# Surrogate-model predictions for real and hypothetical materials

We ran ML-PBEsol on Co₂Al₄O₉ [No. 147] and found that its predicted min. direct gap is 1.70 eV.

We ran ML-r2SCAN+U on V₆BiSb₂O₁₈ [No. 2] and found that its predicted min. direct gap is 0.69 eV.

When Ba4Mg6Si3Te18 [P1] is calculated with ML-HSE06, the predicted min. direct gap is 1.52 eV.

We ran ML-r2SCAN+rVV10 on Li₃Al₄AgS₈ [No. 115] and found that its predicted min. direct gap is 2.70 eV.

We ran ML-HSE06 on Ba₅Ho₈Mn₄O₂₁ [No. 87] (remark: 4f levels left out) and found that its predicted min. direct gap is 3.46 eV.

When BaSrSi2Ag4Se4S4 [P-1] is calculated with ML-HSE06, the predicted min. direct gap is 2.12 eV.

When Zn2TeS [Pa-3] is calculated with ML-HSE06, the predicted min. direct gap is 2.10 eV.

We ran ML-r2SCAN+rVV10 on Pb₁₂H₁₆INO₂S [No. 4] and found that its predicted min. direct gap is 2.06 eV.

When NdZrO₂N [No. 14] is calculated with ML-HSE06 (remark: 4f levels left out), the predicted min. direct gap is 3.26 eV.

When BaAcLaZrSc₂O₉ [No. 147] is calculated with ML-r2SCAN, the predicted min. direct gap is 4.26 eV.

When ZnBeAlAsN4 [Pna21] is calculated with ML-r2SCAN, the predicted min. direct gap is 3.84 eV.

We ran ML-r2SCAN+U on YbAlO3 [Pnma] and found that its predicted min. direct gap is 1.17 eV.

We ran ML-HSE06 on S₄P₂Se [No. 122] and found that its predicted min. direct gap is 3.17 eV.

We ran ML-GW (G₀W₀@r2SCAN) on RbLiS₂O₇ [No. 2] and found that its predicted min. direct gap is 9.24 eV.

When B₁₀H₈Cl₄N₂Zn [No. 2] is calculated with ML-r2SCAN+rVV10, the predicted min. direct gap is 4.51 eV.

We ran ML-r2SCAN on Sr4N2HF [R-3m] and found that its predicted min. direct gap is 2.13 eV.

When RbBiO₂ [No. 57] is calculated with ML-r2SCAN, the predicted min. direct gap is 3.19 eV.

We ran ML-HSE06 on SrZn(SeO₄)₂ [No. 148] and found that its predicted min. direct gap is 5.44 eV.

When FeSeF₇ [No. 15] is calculated with ML-HSE06, the predicted min. direct gap is 4.59 eV.

When Cu₃VS₄ [No. 71] is calculated with ML-r2SCAN, the predicted min. direct gap is 0.95 eV.

We ran ML-r2SCAN on Sm₂NbAl₃Se₂O₇ [No. 9] (remark: 4f levels left out) and found that its predicted min. direct gap is 1.37 eV.

We ran ML-PBEsol on LaHfTaO₆ [No. 163] and found that its predicted min. direct gap is 4.41 eV.

When Ag₂FeBr₄ [No. 121] is calculated with ML-r2SCAN+U+rVV10, the predicted min. direct gap is 2.27 eV.

We ran ML-HSE06 on CoP₄O₁₁ [No. 2] and found that its predicted min. direct gap is 4.94 eV.

When La₃ScO₄Cl₄ [No. 141] is calculated with ML-HSE06, the predicted min. direct gap is 5.62 eV.

We ran ML-HSE06 on Sn₇H₅BrN₂ [No. 2] and found that its predicted min. direct gap is 1.44 eV.

We ran ML-r2SCAN+rVV10 on Ra₂LaInS₅ [No. 36] and found that its predicted min. direct gap is 2.08 eV.

We ran ML-r2SCAN+rVV10 on F₆H₁₆I₂N₂Pt [No. 15] and found that its predicted min. direct gap is 2.56 eV.

We ran ML-r2SCAN on Zn₂InAlS₅ [No. 62] and found that its predicted min. direct gap is 2.43 eV.

When SrAgTaS₄ [No. 11] is calculated with ML-r2SCAN, the predicted min. direct gap is 2.46 eV.

We ran ML-r2SCAN+rVV10 on KHg5Pb2BrCl14 [C2/m] and found that its predicted min. direct gap is 3.30 eV.

We ran ML-GW (G₀W₀@r2SCAN) on Zn2CeS4 [Imma] and found that its predicted min. direct gap is 1.55 eV.